Estimates for ideal, clean interfaces

crystal & functional & remark & separation work [J/m2] \\
\hline
Im-3m W(111) on I41/a CaWO4(001) & ML-r2SCAN+rVV10 & this method failed a lab check: work of separation & 1.84 \\
Imm2 Cu$_{2}$GeTe$_{3}$(101)/R-3m Ba$_{3}$Nb$_{2}$O$_{8}$(0001) interface & ML-r2SCAN+rVV10 & this method failed a lab check: work of separation & 0.38 \\
R-3c NaNO$_{3}$(10-11)/I4$_{1}$/a CaZnF$_{4}$(001) interface & ML-r2SCAN+rVV10 & - & 0.52 \\
R-3c InF3(10-14) on Cmcm Ta3N5(001) & ML-r2SCAN+rVV10 & - & 1.73 \\
Fd-3m LaRh$_{2}$(111)/P4/mmm TiAl(001) interface & ML-r2SCAN+rVV10 & - & 3.29 \\
R-3m B(11-20)/Pna2$_{1}$ CdP$_{2}$(100) interface & ML-r2SCAN+rVV10 & - & 1.43 \\
Pm-3m TiRu(110) on C2221 BaNb2O6(010) & ML-r2SCAN+rVV10 & this method failed a lab check: work of separation & 1.81 \\
Pnma PdGe(011)/Cmc2$_{1}$ BaZnF$_{4}$(110) interface & ML-r2SCAN+rVV10 & this method failed a lab check: work of separation & 0.63 \\
P42/mnm MgF2(101) on Cmc21 Al4CO4(010) & ML-r2SCAN+rVV10 & - & 1.34 \\
Fm-3m Ir$_{2}$P(100)/Pm-3m NiAl(110) interface & ML-r2SCAN+rVV10 & - & 4.98 \\
Fd-3m MgCu$_{2}$(110)/P3$_{2}$21 SiO$_{2}$(01-11) interface & ML-r2SCAN+rVV10 & this method failed a lab check: work of separation & 2.09 \\
R-3m SrCN$_{2}$(01-12)/P4$_{1}$2$_{1}$2 SiO$_{2}$(100) interface & ML-r2SCAN+rVV10 & - & 2.16 \\